At the ML-r2SCAN+rVV10 level, Sr3BeTe2S3 (P6_3/mcm) shows an estimated E_gap of 0.00 eV.
At the ML-r2SCAN+rVV10 level, Fm-3m Li2Se(110) on Im-3m W(110), fit 2 (remark: this method failed a lab check) shows an ideal work of separation of 1.59 J/m².